Surrogate-model predictions

When Fm-3m Pt(111) on top of Pnma IrSi(010) is calculated with ML-predicted r2SCAN+rVV10, the work of separation per unit area is 4.02 J/m^2. When P6₃/m Nb₃S₄(10-10) on top of Fm-3m InTe(100) is calculated with ML-predicted r2SCAN+rVV10, the work of separation per unit area is 1.28 J/m^2. When Pnma NiGe(001) on Fm-3m NiSi2(111) is calculated with ML-predicted r2SCAN+rVV10, the work of separation per unit area is 2.3 J/m^2. When Im-3m Li(110) on Fm-3m Rh2P(110) is calculated with ML-predicted r2SCAN+rVV10, the work of separation per unit area is 2.61 J/m^2. When Fm-3m TiN(100) on top of Fm-3m K₂Se(110) is calculated with ML-predicted r2SCAN+rVV10 (remark: this method failed a lab check: work of separation), the work of separation per unit area is 0.5 J/m^2. We ran ML-predicted r2SCAN+rVV10 on R32 Ni₃S₂(10-11) on top of P-3m1 PdTe₂(0001) and found that its work of separation per unit area is 0.91 J/m^2. We ran ML-predicted r2SCAN+rVV10 on I4/mcm Ni₂B(101) on top of Pm-3m Ca₃PN(110) (remark: this method failed a lab check: work of separation) and found that its work of separation per unit area is 2.1 J/m^2. We ran ML-predicted r2SCAN+rVV10 on Cmcm Hf₃AlN(010) on top of Pnma YF₃(010) (remark: this method failed a lab check: work of separation) and found that its work of separation per unit area is 1.05 J/m^2. When I4/mcm Ta2Si(101) on Ibam V6Si5(010) is calculated with ML-predicted r2SCAN+rVV10, the work of separation per unit area is 4.1 J/m^2. We ran ML-predicted r2SCAN+rVV10 on CoSi₂(111) covered by Ta(110) (remark: this method has passed no lab check, and failed one on pairs that react) and found that its interface separation energy is 4.37 J/m^2. When P6₃/mmc Ti₂AlN(10-10) on top of Pnnm CaBr₂(010) is calculated with ML-predicted r2SCAN+rVV10 (remark: this method failed a lab check: work of separation), the work of separation per unit area is 0.46 J/m^2. We ran ML-predicted r2SCAN+rVV10 on I4/mmm MoSi₂(001) on top of P2₁3 FeSi(110) (remark: this method failed a lab check: work of separation) and found that its work of separation per unit area is 3.53 J/m^2. When Fm-3m LaBi(100) on top of C2/c ZnSiO₃(110) is calculated with ML-predicted r2SCAN+rVV10 (remark: this method failed a lab check: work of separation), the work of separation per unit area is 1.15 J/m^2. We ran ML-predicted r2SCAN+rVV10 on P4/mmm NbIr(100) on top of Pnma BaH₂(100) (remark: this method failed a lab check: work of separation) and found that its work of separation per unit area is 2.51 J/m^2. We ran ML-predicted r2SCAN+rVV10 on P-3m1 HfTe2(0001) on P21/c BaO2H2(001) (remark: this method failed a lab check: work of separation) and found that its work of separation per unit area is 0.35 J/m^2. When R32 Ni₃S₂(10-11) on top of Pnnm NiSb₂(101) is calculated with ML-predicted r2SCAN+rVV10, the work of separation per unit area is 0.98 J/m^2.